Surrogate-model predictions (not simulated directly)

Calculations on the ZrS₂(0001)/PtS(101) interface with ML-r2SCAN+rVV10 with HSE06 band edges yield a ΔEv (film relative to the substrate) of -0.85 eV.